1. MgRh3Ge2 (P63/mmc): ML-r2SCAN imaginary dielectric function ε2 (interband only) at 5 eV 8.3
2. BaYPd (P-3m1): ML-r²SCAN+rVV10 imaginary dielectric function ε2 (interband only) at 5 eV 4.2
3. CuHgAl2 (R-3m): ML-r2SCAN imaginary dielectric function ε2 (interband only) at 5 eV 3.6
4. Au5Si (Cmmm): ML-r2SCAN imaginary dielectric function ε2 (interband only) at 5 eV 5.7
5. Fe4Ni2MoPd14Pt6 (P21/m): ML-r2SCAN imaginary dielectric function ε2 (interband only) at 5 eV 5.4
6. La4Al5Ga8NiAu (P-3m1): ML-r2SCAN imaginary dielectric function ε2 (interband only) at 5 eV 8.1
7. AuCuBa (C2/m): ML-r2SCAN imaginary dielectric function ε2 (interband only) at 5 eV 4.3
8. LaRuSn3 (Pm-3n): ML-r2SCAN imaginary dielectric function ε2 (interband only) at 5 eV 10
9. YErSeS (R3m): ML-r2SCAN imaginary dielectric function ε2 (interband only) at 5 eV 5.0
10. La3Mg2Ir3Zn (Amm2): ML-r2SCAN imaginary dielectric function ε2 (interband only) at 5 eV 6.7
11. Li2LaY2Ga (P4/mmm): ML-r2SCAN imaginary dielectric function ε2 (interband only) at 5 eV 4.5
12. ordered Hf2.5Ti0.5Si2 (P4/m): ML-r2SCAN imaginary dielectric function ε2 (interband only) at 5 eV 10
13. YAu2Zn5 (P-31m): ML-r2SCAN imaginary dielectric function ε2 (interband only) at 5 eV 5.0
14. Y4AgCu3 (Pmm2): ML-r2SCAN imaginary dielectric function ε2 (interband only) at 5 eV 5.0
15. BaYIr2In4 (Amm2): ML-r2SCAN imaginary dielectric function ε2 (interband only) at 5 eV 6.7
16. In4NiZn3 (P4/mmm): ML-r2SCAN imaginary dielectric function ε2 (interband only) at 5 eV 2.9
17. In5Bi2Sn4 (C2/m): ML-r2SCAN imaginary dielectric function ε2 (interband only) at 5 eV 2.1
18. Pd7Cu2 (C2/m): ML-r2SCAN imaginary dielectric function ε2 (interband only) at 5 eV 5.3
19. Mg8CuNi7Sb8PtAu7 (F-43m): ML-r2SCAN imaginary dielectric function ε2 (interband only) at 5 eV 7.0
20. Ca5AuSn4 (P4/mmm): ML-r2SCAN imaginary dielectric function ε2 (interband only) at 5 eV 5.8
21. Ni5GaS (P4/mmm): ML-r2SCAN imaginary dielectric function ε2 (interband only) at 5 eV 6.6
22. Ca8AuIn2 (C2/m): ML-r2SCAN imaginary dielectric function ε2 (interband only) at 5 eV 3.7
23. BMn2Zn5 (I4/mmm): ML-r2SCAN imaginary dielectric function ε2 (interband only) at 5 eV 9
24. Hf2NiP2 (P63/mmc): ML-r2SCAN imaginary dielectric function ε2 (interband only) at 5 eV 10